Surrogate-model predictions

F4̄3m ZnSe (110) with an Im3̄m W (110) overlayer
functional: estimated r2SCAN+rVV10
remark: this method failed a lab check: work of separation
work of separation: 2.14 J/m²

R3̄m Bi₂Te₃ (0001) with a Pnma ThS₂ (001) overlayer
functional: estimated r2SCAN+rVV10
work of separation: 0.48 J/m²

Pm-3m NbRh3(110) on Ibam Ti6Ge5(010)
functional: estimated r2SCAN+rVV10
work of separation: 4.97 J/m²

R3̄ BiI₃ (011̄2) with a Fm3̄m CaF₂ (110) overlayer
functional: estimated r2SCAN+rVV10
work of separation: 0.31 J/m²